Estimates for ideal, clean interfaces

formula; method; separation work [J/m²]
Ccce AuSn4(010) on Fm-3m Al(100); estimated r²SCAN+rVV10; 1.42